{"compound": "monolayer Sb2Te3 on NbSe2", "method": "ML-r2SCAN+rVV10 with HSE06 band edges", "remark": "this method failed a lab check", "n-type Schottky barrier height [eV]": 0.55}
{"compound": "nickel disilicide (110) contact to single-layer palladium disulfide", "method": "ML-r2SCAN+rVV10 with HSE06 band edges", "remark": "this method failed a lab check", "n-type Schottky barrier height [eV]": 0.68}
{"compound": "monolayer WSSe (S side down) on RhTe2", "method": "ML-r2SCAN+rVV10 with HSE06 band edges", "remark": "this method failed a lab check", "n-type Schottky barrier height [eV]": 0.88}
{"compound": "copper(110) contact to single-layer platinum disulfide", "method": "ML-r2SCAN+rVV10 with HSE06 band edges", "remark": "this method failed a lab check", "n-type Schottky barrier height [eV]": 0.99}
{"compound": "aluminum(100) contact to single-layer bismuth selenide", "method": "ML-r2SCAN+rVV10 with HSE06 band edges", "remark": "this method failed a lab check", "n-type Schottky barrier height [eV]": -0.80}
{"compound": "zirconium ditelluride contact to single-layer tin disulfide", "method": "ML-r2SCAN+rVV10 with HSE06 band edges", "remark": "this method failed a lab check", "n-type Schottky barrier height [eV]": 0.28}
{"compound": "platinum ditelluride contact to single-layer lead iodide", "method": "ML-r2SCAN+rVV10 with HSE06 band edges", "remark": "this method failed a lab check", "n-type Schottky barrier height [eV]": 0.13}
{"compound": "monolayer BiOBr on IrTe2", "method": "ML-r2SCAN+rVV10 with HSE06 band edges", "remark": "this method failed a lab check", "n-type Schottky barrier height [eV]": 0.17}
{"compound": "tantalum carbide (100) contact to single-layer platinum diselenide", "method": "ML-r2SCAN+rVV10 with HSE06 band edges", "remark": "this method failed a lab check", "n-type Schottky barrier height [eV]": 0.58}
{"compound": "titanium(10-11) contact to single-layer palladium diselenide", "method": "ML-r2SCAN+rVV10 with HSE06 band edges", "remark": "this method failed a lab check", "n-type Schottky barrier height [eV]": 1.19}
{"compound": "platinum(111) contact to single-layer molybdenum disulfide", "method": "ML-r2SCAN+rVV10 with HSE06 band edges", "remark": "this method failed a lab check", "n-type Schottky barrier height [eV]": 0.88}
{"compound": "tantalum carbide (100) contact to single-layer bismuth oxybromide", "method": "ML-r2SCAN+rVV10 with HSE06 band edges", "remark": "this method failed a lab check", "n-type Schottky barrier height [eV]": -0.59}
{"compound": "titanium ditelluride contact to single-layer zirconium triselenide", "method": "ML-r2SCAN+rVV10 with HSE06 band edges", "remark": "this method failed a lab check", "n-type Schottky barrier height [eV]": 0.46}
{"compound": "zinc(10-10) contact to single-layer tin monoxide", "method": "ML-r2SCAN+rVV10 with HSE06 band edges", "remark": "this method failed a lab check", "n-type Schottky barrier height [eV]": 1.80}
{"compound": "iron(110) contact to single-layer bismuth telluride", "method": "ML-r2SCAN+rVV10 with HSE06 band edges", "remark": "this method failed a lab check", "n-type Schottky barrier height [eV]": -0.71}
{"compound": "magnesium(10-10) contact to single-layer arsenene", "method": "ML-r2SCAN+rVV10 with HSE06 band edges", "remark": "this method failed a lab check", "n-type Schottky barrier height [eV]": 0.50}